Surrogate-model predictions

The Lu_Hf-Sr_Hf pair in ferroelectric orthorhombic HfO2 was studied in estimated HSE06 (remark: shallow levels aren't counted), where its transition level for -1/-3 relative to the VBM equals 1.45 eV.
Within ML-predicted HSE06, the 1NN complex of an extra C atom between lattice sites with the S_O substitutional defect in α-Al2O3 is found to have an association energy for S_O(0) + C_i(+4) → S_O–C_i(+4) of 1.49 eV.
A vacancy on the As sublattice in the first coordination shell of the Al_Ga substitutional defect in zinc-blende GaAs was studied in ML-HSE06, where its binding energy in the neutral charge state equals 0.25 eV.
Cl substituting for O directly beside the Mn interstitial in β-Ga2O3 was studied in estimated HSE06, where its binding energy of the complex formed via Cl_O(+1) + Mn_i(+2) → Cl_O–Mn_i(+3) equals -1.03 eV.
S replacing an O atom next to a Zr atom occupying an In site in bixbyite In2O3 was studied in surrogate HSE06, where its binding energy (positive if they attract) (Fermi level at the host's own trapped hole's level) equals -1.63 eV.
Nb occupying one B site next to a vacancy on the B sublattice in h-BN [P63/mmc] was studied in ML-predicted HSE06 (remark: shallow levels aren't counted), where its 0/-1 ionization level above the VBM equals 2.83 eV.
A complex of a chlorine atom occupying a carbon site and indium on the silicon site in β-SiC was studied in surrogate HSE06, where its binding energy of the neutral pair equals 3.25 eV.
Cl substituting for O next to Ag on the Zr sublattice in monoclinic ZrO2 was studied in estimated HSE06, where its binding energy for E_F pinned at mid-gap equals 1.88 eV.
The nearest-neighbour configuration of Ni occupying one Si site and one Ba atom in place of a host Si atom in hafnon, HfSiO4 was studied in ML-HSE06 (remark: shallow levels aren't counted), where its transition level above valence band (+2/+1) equals 0.58 eV.
Se at a site normally held by O in the first coordination shell of one Mg atom in place of a host Si atom in alpha-quartz SiO2 [P3221] was studied in ML-predicted HSE06, where its binding energy when E_F lies at mid-gap equals 1.52 eV.
Ba at a site normally held by Zr directly beside N at a site normally held by O in HfZrO4 [Pc] (an ordered alloy) was studied in ML-HSE06, where its binding energy (positive if they attract) (between neutral defects) equals 2.26 eV.
Within estimated HSE06, the S_N-F_i complex in wurtzite GaN is found to have a complex binding energy, S_N(+1) + F_i(-1) → S_N–F_i(0) of 0.67 eV.